Predictions of a model fitted to DFT for materials that may not exist (not calculations)

According to ML-r2SCAN+rVV10, amorphous Si-B-O-N (cation ratio Si:B = 56:44, N/(N+O) = 0.46) (remark: a learned potential made the glass) has an average bond length of 1.581 Å.
At the ML-r2SCAN+rVV10 level, amorphous Si8Te92 (remark: a learned potential made the glass) shows an average bond length of 2.765 Å.
At the ML-r2SCAN+rVV10 level, amorphous hafnium scandium oxide (Sc/(Hf+Sc) = 0.07) (remark: a learned potential made the glass) shows an average bond length of 2.106 Å.
According to ML-r2SCAN+rVV10, amorphous Ti48Zr47Al5 oxide (remark: a learned potential made the glass) has an average bond length of 2.038 Å.